Values estimated by a neural network for possibly hypothetical materials.

[ML-r²SCAN] PdTa on an a-Al2O3 substrate (remark: a learned potential made the glass; this method failed a lab check): effective work function = 4.27 eV
[ML-r²SCAN] Sr5W4Ga4 (I4/m): formation energy = -0.04 eV per atom
[ML-HSE06] Sb2Se5 (C2/m), (20-1) surface, from the bulk band edges: ionization energy = 5.33 eV
[ML-r²SCAN] non-crystalline Si0.09Sb0.34Se0.57 (remark: a learned potential made the glass): static dielectric constant = 19.2
[ML-r²SCAN] amorphous Al84Sr11La5 oxide (remark: a learned potential made the glass): static dielectric constant = 9.7
[ML-r2SCAN+rVV10] PtSb (10-11) grown on WSe2 (0001) (remark: this method failed a lab check): work of separation = 0.61 J/m²
[ML-r²SCAN] CaBiNbO5 (P21), (21-1) surface: surface energy = 0.77 J/m²
[ML-r²SCAN] Ti2Ga/Ge (110) interface: interface energy = 0.42 J/m²